Surrogate-model predictions for real and hypothetical materials.

Task: estimate the ML-r²SCAN result for MgIn on AlGaN2(000-1).
Answer: interface energy 0.86 J/m²

Task: estimate the ML-r2SCAN+rVV10 result for RbErHgBr$_6$ in P312.
Answer: bulk modulus 15.0 GPa

Task: estimate the ML-r²SCAN result for the W host with V solute at T = 850 K.
Answer: free energy of segregation to grain boundaries -0.15 eV

Q: What does ML-r²SCAN give for Sc$_2$TiAl$_9$ in P4/mmm?
A: The formation energy is -0.45 eV per atom.